According to ML-r²SCAN+rVV10, the AuIn2(111)/1L Sb2Te3 junction has a unrelaxed work of separation of 0.51 J/m².
According to ML-PBE0, interstitial H in B1 N1 (space group F-43m) (remark: further charges may be stable) has a transition level above valence band (+1/0) of 3.97 eV.
At the ML-DFT-r2SCAN level, an amorphous SiO2/HfO2 gate stack with 75% P–25% Ca oxide dipole layer (remark: a learned potential made the glass; this method failed a lab check; the HfO2 is largely crystalline) shows a threshold shift of -0.546 V.
According to ML-DFT-r2SCAN, Tc3Cu on amorphous HfSiO4 with 7 O/nm² between them (remark: a learned potential made the glass; this method failed a lab check) has an effective work function of 5.37 eV.
At the ML-r²SCAN with hybrid band edges level, an a-Sm0.6Hf0.4O1.7 gate dielectric on InAs (remark: a learned potential made the glass; this method failed a lab check; 4f levels left out) shows an electron barrier of 3.27 eV.
According to an ML model of a learned potential, amorphous Si12Sb5Te55Se28 has a density of 4.84 g/cm³.
According to ML-DFT-HSE06, S on Cl's site in NbSeCl3 (space group P2/c) (remark: further charges may be stable) has a transition level above valence band (0/-1) of 0.91 eV.
According to ML-r²SCAN with HSE06 band edges, Ti incorporated on the Zr sublattice in Li6 O9 Ru2 Zr1 (space group Fddd) (in the growth that favours it most) (remark: further charges may be stable) has a formation energy with Fermi level in mid gap of -0.17 eV.